Machine-learning estimates, not calculations

Q: What does ML-predicted HSE06 hybrid DFT give for an I–Sn defect pair (I_N–Sn_Si) in β-Si3N4 (remark: shallow levels aren't counted)?
A: The transition level above valence band (+2/0) is 2.53 eV.

Q: What does ML-HSE06 hybrid DFT give for Fe on Al's site next to Y on Al's site in wurtzite AlN (P63mc) (remark: shallow levels aren't counted)?
A: The transition level above valence band (+1/0) is 0.55 eV.

Q: What does surrogate HSE06 hybrid DFT give for a F–Zr defect pair (F_Se–Zr_Zn) in zinc-blende ZnSe (remark: shallow levels aren't counted)?
A: The transition level above valence band (+1/-1) is 2.2 eV.

Q: What does estimated HSE06 hybrid DFT give for As on O's site next to F on O's site in monoclinic ZrO2 (P21/c) (remark: shallow levels aren't counted)?
A: The transition level above valence band (+6/+4) is 1.7 eV.

Q: What does surrogate HSE06 hybrid DFT give for a Fe–Ti defect pair (Fe_Si–Ti_Hf) in hafnon (HfSiO4) (remark: shallow levels aren't counted)?
A: The transition level above valence band (0/-1) is 1.7 eV.

Q: What does ML-estimated HSE06 hybrid DFT give for a F–N defect pair (F_i–N_i) in quartz (SiO2) (P3_221, trigonal) (remark: shallow levels aren't counted)?
A: The transition level above valence band (+1/0) is 1.96 eV.

Q: What does ML-estimated HSE06 hybrid DFT give for a Ga–Se defect pair (Ga_Mg–Se_O) in MgO (Fm-3m, cubic) (remark: shallow levels aren't counted)?
A: The transition level above valence band (+1/-1) is 5.56 eV.

Q: What does ML-HSE06 hybrid DFT give for a vacancy of O next to interstitial Ni in theta-Al2O3 (C2/m) (remark: shallow levels aren't counted)?
A: The transition level above valence band (+3/+2) is 1.76 eV.

Task: estimate the estimated HSE06 hybrid DFT result for a Sb–Y defect pair (Sb_Ge–Y_Ge) in alpha-quartz GeO2 (P3_121, trigonal) (remark: shallow levels aren't counted).
Answer: transition level above valence band (+1/0) 1.26 eV

Q: What does ML-estimated HSE06 hybrid DFT give for a N–Sr defect pair (N_O–Sr_Si) in zircon (ZrSiO4) (remark: shallow levels aren't counted)?
A: The transition level above valence band (+3/+2) is 1.48 eV.

Task: estimate the surrogate HSE06 hybrid DFT result for a Cd–N defect pair (Cd_Ga–N_i) in alpha-GaN (remark: shallow levels aren't counted).
Answer: transition level above valence band (+2/+1) 0.79 eV

Q: What does ML-predicted HSE06 hybrid DFT give for K on B's site next to interstitial Mn in BN (F-43m) (remark: shallow levels aren't counted)?
A: The transition level above valence band (+1/0) is 2.19 eV.